At the ML-r2SCAN+rVV10 level, the (001) LiBaNpSe3 surface [Cmcm, orthorhombic] shows a surface energy of 0.7 J/m2.
At the ML-r2SCAN level, Tm3Ir2Pt2 [I422, tetragonal] (remark: 4f levels left out) shows a predicted band gap of 0.0 eV.
At the ML-r2SCAN with HSE06 band edges level, a substitutional La impurity at the Sr site in strontium gallium tantalate (Sr2GaTaO6) [I4/m, tetragonal] (in the growth environment that most promotes this defect) (remark: further charges may be stable) shows a formation energy with Fermi level in mid gap of -0.6 eV.
According to ML-r2SCAN+rVV10 with HSE06 band edges, lanthanum tantalate (001) on top of c-BN(100) has a valence offset (film less substrate) of -2.2 eV.
According to ML-r2SCAN, the (001) HfSeS surface [C2/m, monoclinic] (from the bulk band edges) has an ionization energy of 6.1 eV.
According to ML-RPBE, the (001) surface of Ta2NbBi [P4/nmm] has an adsorption energy of H by RPBE of 0.6 eV.
At the ML-r2SCAN level, K4BeAlSi4O12Cl [I-4, tetragonal] shows a mean electron effective mass of 0.5 m_e.
According to ML-r2SCAN, RhIn on N-terminated diamond(110) has an interface energy of 5.1 J/m².
According to ML-HSE06, the (010) Ga2AlSbTe3 surface [Cm, monoclinic] (from the bulk band edges) has an ionization energy of 5.0 eV.
At the ML-HSE06 level, Tl7Si5Ag7Se16S8 [I-4m2, tetragonal] shows a predicted band gap of 1.0 eV.
According to ML-RPBE, the (100) TiNi9Ge2 surface [P4/mmm, tetragonal] has an adsorption energy of O by RPBE of -0.9 eV.
According to ML-r2SCAN, Ba6V9Ge12Pd2Pt [P4/mmm, tetragonal] has a plasma frequency of 1.8 eV.
According to ML-r2SCAN, the Mn–Mg antisite pair in Mg2MnTl2Cr [P4/nmm, tetragonal] (charge: 0) has an energy to exchange two nearby atoms of 0.2 eV.
At the ML-r2SCAN level, silicon scandium titanium oxynitride glass (Sc/(Si+Sc+Ti) = 0.22, Ti/(Si+Sc+Ti) = 0.08, N/(N+O) = 0.19) (remark: a learned potential made the glass) shows a predicted gap with tail states of 2.6 eV.
At the ML-r2SCAN+rVV10 with HSE06 band edges level, P3121 Te(10-10) on P4/nmm SrTiN2(001) shows a valence offset (film less substrate) of 0.3 eV.
According to ML-r2SCAN, Ag3HgNbO4 [P1, triclinic] has a hole mass of 0.9 m_e.